{"formula": "RbVO3", "sg": "Pbcm", "xc": "ML-HSE", "ε_inf": 2.90}
{"formula": "Sc4Bi12Te3Se21", "sg": "P2_1/m", "xc": "ML-r²SCAN", "ε_inf": 13.5}
{"formula": "LiZn2GaO4", "sg": "I-42m", "xc": "ML-r²SCAN", "electronic part of the relative permittivity at the r²SCAN level": 3.67}
{"formula": "YSbSe3", "sg": "P21/m", "xc": "ML-r2SCANh", "ε_inf": 8.3}
{"formula": "SrMoO4", "sg": "I4_1/a", "xc": "ML-r2SCAN+U", "ε_inf": 3.52}
{"formula": "HgFe2(VO4)2(OH)2", "sg": "P2_1/c", "xc": "ML-HSE06, on the structure from r2SCAN+U", "ε_∞ (HSE06)": 4.26}
{"formula": "KLi2Cl3·2H2O", "sg": "C2/c", "xc": "ML-r²SCAN", "ε_inf": 2.35}
{"formula": "SbNb3(PO4)6", "sg": "R3", "xc": "ML-r²SCAN", "ε_inf": 3.47}
{"formula": "La3Al5MoO14", "sg": "C2", "xc": "ML-HSE", "ε_inf": 3.43}
{"formula": "GdTa2Ga2B3O14", "sg": "Pnc2", "xc": "ML-HSE06+D3", "ε_inf": 3.77}
{"formula": "ZnIn2SeS3", "sg": "P1", "xc": "ML-HSE", "ε_inf": 5.62}
{"formula": "Tl2SBr4", "sg": "I4/mmm", "xc": "ML-HSEsol", "ε_inf": 4.43}